- TiO<sub>0.364</sub>N<sub>1.091</sub> glass: ML-r2SCAN+rVV10 (remark: a learned potential made the glass) Young's modulus 172 GPa
- orthorhombic La<sub>3</sub>GaO<sub>6</sub> [Cmc2<sub>1</sub>, orthorhombic], Ni on the Ga site: ML-DD-RSH-CAM (remark: further charges may be stable) transition level above valence band (0/-1) 2.99 eV
- orthorhombic copper molybdate [Cmc2<sub>1</sub>, orthorhombic]: ML-r2SCAN electronic permittivity by r2SCAN 5.88
- CuGa2O4 [P21/m]: ML-HSE06 electronic permittivity 3.98
- (MgO)<sub>0.513</sub>(SiO<sub>2</sub>)<sub>0.44</sub>(Ta<sub>2</sub>O<sub>5</sub>)<sub>0.047</sub> glass: an ML model of a learned potential density 3.32 g/cm³
- La2DyTm2CuS8 [Pnma], Tm vacancy, in the growth that favours it most: ML-r2SCAN with HSE06 band edges (remark: further charges may be stable) formation energy with Fermi level in mid gap 1.72 eV
- Os(0001) on ZrO2(001) (baddeleyite structure): ML-r2SCAN+rVV10 with HSE06 band edges electron barrier 1.71 eV
- RaTi3NbCuO10 [P21]: ML-r2SCAN bulk modulus 89 GPa
- Sn2SCl2 [R-3m]: ML-r2SCAN+rVV10 estimated band gap 1.19 eV
- monoclinic Sr<sub>3</sub>B<sub>19</sub>O<sub>7</sub> [C2, monoclinic]: ML-r2SCAN bulk modulus 175 GPa
- tetragonal Ir<sub>4</sub>ZnGa<sub>3</sub> [P4/mmm, tetragonal]: ML-r2SCAN plasma frequency 5.39 eV
- Si0.59375Ge0.40625/In0.75Al0.25P on GaAs(001): ML-HSE06 + spin-orbit coupling (remark: this method failed a lab check) hole barrier from the first layer into the second 0.61 eV
- orthorhombic Mn<sub>47</sub>SbS<sub>24</sub>(001) surface [Amm2, orthorhombic]: ML-r2SCAN surface energy 0.40 J/m²
- trigonal TiTe<sub>2</sub>(0001) grown on cubic PrB<sub>6</sub>(111): ML-r2SCAN+rVV10 (remark: this method failed a lab check) work of separation 0.55 J/m²
- Mo3GeO8 [Immm], neutral O vacancy, O-rich: ML-r2SCAN defect formation energy 4.82 eV
- a-Al<sub>0.6</sub>Nd<sub>0.4</sub>O<sub>1.5</sub>/1L MoS<sub>2</sub> stack: ML-r2SCAN with hybrid band edges (remark: a learned potential made the glass; this method failed a lab check; 4f levels left out) electron barrier 3.14 eV
- cubic Hf<sub>3</sub>Cr<sub>3</sub>BiN<sub>5</sub>(111) surface [Pm-3m, cubic]: ML-r2SCAN work function 3.91 eV
- (Al<sub>2</sub>O<sub>3</sub>)<sub>0.333</sub>(MgO)<sub>0.458</sub>(SiO<sub>2</sub>)<sub>0.153</sub>(La<sub>2</sub>O<sub>3</sub>)<sub>0.056</sub> glass: an ML model of a learned potential density 3.22 g/cm³
- Si<sub>57</sub>H<sub>33</sub>N<sub>10</sub> glass (mass density 1.885 g cm⁻³): ML-r2SCAN+rVV10 (remark: a learned potential made the glass) Young's modulus 60 GPa
- triclinic C<sub>8</sub>H<sub>9</sub>NO [P-1, triclinic]: ML-r2SCAN+rVV10 estimated band gap 3.31 eV
- Rb3OCl [Pm-3m]: ML-HSE06 estimated band gap 1.80 eV
- orthorhombic Cs<sub>2</sub>HfO<sub>3</sub> [Cmce, orthorhombic]: ML-r2SCAN shear modulus 11.8 GPa
- film of cubic SrMg(110) on tetragonal FeGa<sub>3</sub>(111): ML-r2SCAN+rVV10 with HSE06 band edges (remark: this method failed a lab check) electron barrier 0.38 eV
- tetragonal LaRuInGa<sub>2</sub> [P4/nmm, tetragonal]: ML-r2SCAN shear modulus 36.6 GPa